Surrogate-model predictions

Compound  Theory  Remark  Ideal work of separation [J m-2]
trigonal Pr2O3(0001) covered by rhombohedral KErTe2(0001)  surrogate r2SCAN+rVV10  -  0.2
Pm-3m TaIr3(100) on Fm-3m Ni(111)  surrogate r2SCAN+rVV10  -  5.47
Pm-3m PrCd(100) on R-3c Ni3C(11-23)  surrogate r2SCAN+rVV10  -  3.64
monoclinic Pt6Si5(001) covered by monoclinic Pd5B2(100)  surrogate r2SCAN+rVV10  -  3.34
orthorhombic Ag3PS4(100) covered by tetragonal In(110)  surrogate r2SCAN+rVV10  this method failed a lab check: work of separation  0.8
orthorhombic TiB(210) covered by cubic Cu(111)  surrogate r2SCAN+rVV10  -  3.4
tetragonal Nb5Si3(110) covered by cubic ScB12(110)  surrogate r2SCAN+rVV10  -  4.54
rhombohedral Al2O3(0001) covered by rhombohedral Bi4Se3(0001)  surrogate r2SCAN+rVV10  this method failed a lab check: work of separation  0.54
Co(0001) on a BaF2(110) substrate  surrogate r2SCAN+rVV10  this method failed a lab check: a work of adhesion's change between two substrates  0.44
cubic Ta(100) covered by cubic Th(100)  surrogate r2SCAN+rVV10  -  3.14
rhombohedral GaF3(01-12) covered by rhombohedral InBO3(10-11)  surrogate r2SCAN+rVV10  -  1.04
rhombohedral GeSb2Te4(0001) covered by trigonal Ta2N(10-10)  surrogate r2SCAN+rVV10  this method failed a lab check: work of separation  1.83